Properties predicted by machine learning for possibly hypothetical materials (not calculations).

Calculations on the SrYCuS$_3$ (210) surface (No. 62) with ML-DFT-r2SCAN yield a γ$_{surf}$ of 0.59 J m⁻².

With ML-DFT-r2SCAN, we obtain for the ScHfPd$_4$Si$_2$ (013) surface (No. 38) a γ$_{surf}$ of 1.75 J m⁻².